README: all listed values are machine-learned estimates of what the stated method would give and should not be cited as calculations or measurements. Some random noise has been added.

The surrogate r2SCAN+rVV10 result for the impurity-modified work of separation of Nb(110) on rock salt-type TiN(001) with Cl at 9.0 atoms per nm² where the two meet (remark: this method has passed no lab check, and failed one on pairs that react) is 0.74 J/m².
What does surrogate HSE06 give for the neutral complex binding energy of the nearest-neighbour configuration of the W_Si substitutional defect and a single C interstitial in Si? 2.7 eV.
Property: work of adhesion (energy per area to part the interface into relaxed surfaces, leaving the impurity where the energy is lower); system: an overlayer of Cu(111) on SrO-ended cubic perovskite-type SrTiO3(001) with O at a dose of 6.6e14 cm^-2 at the buried interface (remark: this method failed a lab check: a work of adhesion's change between two substrates); surrogate r2SCAN+rVV10 value: 1.4 J/m².
For the binding energy (separated minus paired, all defects neutral) for SiC (P63mc) containing a single Pd interstitial and the H-on-C substitution as nearest neighbours, the surrogate HSE06 value is 5.59 eV.
Surrogate r2SCAN+rVV10 relaxed interfacial work of separation for CuAu(101) on rhombohedral oxyfluoride-type YOF(0001) with S impurities at 1.4e15 cm⁻² trapped beneath the film (remark: this method failed a lab check: a work of adhesion's change between two substrates): 0.45 J/m².
